Machine-learning estimates for materials that may not exist.

Fe(110)–Al-ended V2AlC(0001) interface by ML-r²SCAN+rVV10 (remark: this method failed a lab check) => work of separation 4.1 J/m²
Pm-3m ScAl3(111) on Fm-3m RbBr(100) by ML-r²SCAN+rVV10 with HSE06 band edges (remark: this method failed a lab check) => electron barrier 1.8 eV
Ca6Al12Zn3Sn3Ge11 (R3m) by ML-r2SCAN => formation energy -0.4 eV/atom
Ba3SbN (Pm-3m), absolute temperature 300 K by ML-r2SCAN => isotopically pure lattice thermal conductivity 1.4 W/(m K)